| Compound | Symmetry | System | Theory | Remark | Result |
|---|---|---|---|---|---|
| Ge1 S3 Sn1 | P2$_1$/c, #14 | one germanium and one tin atom with their lattice sites swapped, charge: 0 | ML-r²SCAN+rVV10 | - | site-exchange energy for two neighboring atoms 1.36 eV |
| a-Zr$_{14}$Hf$_{12.7}$Si$_{6.7}$O$_{66.7}$ | - | - | ML-r²SCAN+rVV10 | a learned potential made the glass | density 6.34 g/cm³ |
| Ca1 Hf3 La4 O13 | P-3, #147 | - | ML-r²SCAN+rVV10 | - | bulk elastic modulus 156 GPa |
| V$_2$C on top of Si(111), with Pt segregation | - | - | ML-r²SCAN with HSE06 band edges | this method failed a lab check | barrier height Φ$_{Bn}$ 0.60 eV |
| As2 K4 Pd1 S8 | P-1, #2 | - | ML-r²SCAN+rVV10 | - | formation enthalpy -0.83 eV atom⁻¹ |
| Al7 Ga4 Mg1 Nb3 O24 | Cm, #8 | one aluminum and one magnesium atom with their lattice sites swapped, charge: 0 | ML-DFT (r2SCAN) | - | site-exchange energy for two neighboring atoms 0.18 eV |
| O4 Y2 Zn1 (111) surface | I4/mmm, #139 | from the bulk band edges | ML-r²SCAN+U | - | ionisation energy 4.84 eV |
| SrAu | Cmcm | - | ML-DFT (r2SCAN) | - | formation enthalpy -0.82 eV atom⁻¹ |
| K0.5Na0.5TaO3/K0.5Ag0.5NbO3 on Ba0.5Pb0.5TiO3(001) | - | - | an ML model of a dielectric-dependent hybrid with spin–orbit coupling | this method failed a lab check | E$_c$(K$_{0.5}$Ag$_{0.5}$NbO$_3$) - E$_c$(K$_{0.5}$Na$_{0.5}$TaO$_3$) -0.71 eV |
| Ba3Pd3In8 | Immm | neutral Pd vacancy, Pd-rich | ML-DFT (r2SCAN) | - | defect formation enthalpy ΔH$_f$ 1.28 eV |
| C6 Zr7 | R-3m, #166 | - | ML-vdW-DF-cx | - | formation enthalpy -0.87 eV atom⁻¹ |
| MoTe$_2$ monolayer/VTe$_2$ interface | - | - | ML-r²SCAN+rVV10 with HSE06 band edges | this method failed a lab check | barrier height Φ$_{Bn}$ 1.02 eV |